Surrogate-model predictions

polar orthorhombic HfO2, Ag on Hf's site next to Ti on Hf's site / ML-estimated HSE06 / complex binding energy, Ag_Hf(-3) + Ti_Hf(-1) → Ag_Hf–Ti_Hf(-4): -0.25 eV
α-Al2O3, Ga_Al-N_O complex / ML-HSE06 / pair binding energy at total charge -1: 0.24 eV
hexagonal GeO2, Fe_Ge substitutional defect paired with O occupying one Ge site at nearest-neighbour distance / ML-estimated HSE06 / binding energy at E_F = the conduction band's bottom: -0.21 eV
monoclinic ZrO2 [P21/c], nearest-neighbour pair of the Ni_i defect and substitutional Ge on the Zr site / surrogate HSE06 / equilibrium binding energy at the host's own trapped hole's level: 0.32 eV
beta-Si3N4, Sr on Si's site next to Te on N's site / ML-predicted HSE06 / neutral-state association energy: 5.6 eV
wurtzite AlN, Ga_Al-O_i complex / ML-estimated HSE06 / pair binding energy for a Fermi level at the conduction band's bottom: 0.05 eV
4H-SiC [P63mc], V_C vacancy beside substitutional Cl on the Si sublattice / ML-predicted HSE06 / complex binding energy for total charge -1: 3.96 eV
germanium, C_Ge-N_i complex / ML-estimated HSE06 / binding energy of the pair in charge state -1: 0.96 eV
zinc-blende GaP, substitutional Cl on the P site next to N substituting for P / ML-estimated HSE06 / binding energy with pair and constituents neutral: 0.36 eV
hexagonal La2O3, nearest-neighbor pair of a vacancy on the La site and substitutional As on the O sublattice / ML-predicted HSE06 / stabilization energy of the pair in As_O(-1) + v_La(-3) → As_O–v_La(-4): 0.36 eV
α-quartz SiO2, Nb substituting for Si next to one Na atom in an interstitial position / ML-HSE06 / stabilization energy of the pair in Nb_Si(0) + Na_i(+1) → Nb_Si–Na_i(+1): 0.29 eV
β-Ga2O3 [C2/m], W atom occupying a Ga site next to Zr substituting for Ga / estimated HSE06 / association energy for W_Ga(+2) + Zr_Ga(+1) → W_Ga–Zr_Ga(+3): -0.65 eV